Estimated by a model fitted to DFT

Q: What does ML-r2SCAN give for migration of interstitial Sr in GaSb (F-43m) (zinc-blende, charge +2)?
A: The migration barrier is 1.39 eV.